Surrogate-model predictions

hcp Er(0001)/hexagonal AuSn(0001) by ML-r2SCAN+rVV10 => work per unit area to separate the interface into two free surfaces 3.3 J/m^2
Pt(001)/Nb2C(01−11) (anti-CdI2 type) interface by ML-r2SCAN+rVV10 (remark: this method has passed no lab check, and failed one on pairs that react) => reversible work per unit area to separate the interface into two free surfaces 4.9 J/m^2
Cu(111)/Sb2O3(100) (valentinite type) interface by ML-r2SCAN+rVV10 (remark: this method failed a lab check: a work of adhesion's change between two substrates) => reversible work per unit area to separate the interface into two free surfaces 0.5 J/m^2
tetragonal Mn2Au(001)/trigonal Co2AlSi2(0001) by ML-r2SCAN+rVV10 => work per unit area to separate the interface into two free surfaces 3.5 J/m^2
Pm-3m NdB6(111) on Fm-3m LiCl(100) by ML-r2SCAN+rVV10 (remark: this method failed a lab check: work of separation) => work per unit area to separate the interface into two free surfaces 0.4 J/m^2
Cu(111)/LaScO3(001) (orthorhombic perovskite type) interface by ML-r2SCAN+rVV10 (remark: this method failed a lab check: a work of adhesion's change between two substrates) => reversible work per unit area to separate the interface into two free surfaces 1.2 J/m^2
MoSi2-type TaNi2(001)/fcc Th(110) by ML-r2SCAN+rVV10 => work per unit area to separate the interface into two free surfaces 3.5 J/m^2
P63/mmc TiSe(10-10) on Pnma TiB(101) by ML-r2SCAN+rVV10 => work per unit area to separate the interface into two free surfaces 2.4 J/m^2
fcc Au(110)/trigonal Li2CeP2(10-11) by ML-r2SCAN+rVV10 (remark: this method failed a lab check: work of separation) => work per unit area to separate the interface into two free surfaces 1.7 J/m^2
hexagonal Hf5Al3N(0001)/rhombohedral SmSI(0001) by ML-r2SCAN+rVV10 (remark: this method failed a lab check: work of separation) => work per unit area to separate the interface into two free surfaces 1 J/m^2
rhombohedral PtTe(0001)/trigonal Ta2C(10-10) by ML-r2SCAN+rVV10 => work per unit area to separate the interface into two free surfaces 2.6 J/m^2
hexagonal Re(0001)/kagome CoSn(20-21) by ML-r2SCAN+rVV10 => work per unit area to separate the interface into two free surfaces 3.6 J/m^2